Values estimated by a neural network for real and hypothetical materials (not simulated directly):

Calculations on Ag3Cl8HgK3 [R-3m, No. 166] with ML-r2SCAN+rVV10 yield an electron band mass of 0.6 m0. Calculations on CaIMgSb [R-3m, No. 166] with ML-r2SCAN+rVV10 yield an electron band mass of 0.5 m0. Calculations on Ga3O17Rh5V2 [P1, No. 1] with ML-r2SCAN yield an electron band mass of 5 m0. Calculations on As4O22Ra6Sr3Te [P-3m1, No. 164] with ML-r2SCAN yield an electron band mass of 0.5 m0. With ML-r2SCAN+rVV10, we obtain for Ba5S17Sb8 [C2/c, No. 15] an electron band mass of 1.0 m0. With ML-r2SCAN, we obtain for Nd4O7Se3Si2 [I41/amd, No. 141] an electron band mass of 2.3 m0. Calculations on Hf3S8Sr2 [C2/m, No. 12] with ML-r2SCAN yield an electron band mass of 0.9 m0. With ML-r2SCAN+rVV10, we obtain for Cs2ZrSnSe2S3 [C2/m] an electron band mass of 0.7 m0. With ML-r2SCAN+rVV10, we obtain for ordered Cs0.5Na0.5S [Pnma, No. 62] an electron band mass of 0.8 m0. With ML-r2SCAN+U, we obtain for Mn3O9PoZr [C2/m, No. 12] an electron band mass of 1.9 m0. Calculations on As3Be6La2P3 [R-3, No. 148] with ML-r2SCAN yield an electron band mass of 0.5 m0. With ML-r2SCAN+rVV10, we obtain for Ce2H24C16BrN10Cl7 [P3, No. 143] an electron band mass of 46 m0. With ML-r2SCAN+rVV10, we obtain for CsF10LaY2 [I4/mmm, No. 139] an electron band mass of 12 m0. Calculations on C16H14CdN2O6 [C2/c, No. 15] with ML-r2SCAN+rVV10 yield an electron band mass of 8 m0. Calculations on Fe4Li3NiO8 [P1, No. 1] with ML-r2SCAN+U yield an electron band mass of 5 m0. Calculations on MnTiF6 [Fm-3m] with ML-r2SCAN+U yield an electron band mass of 23 m0.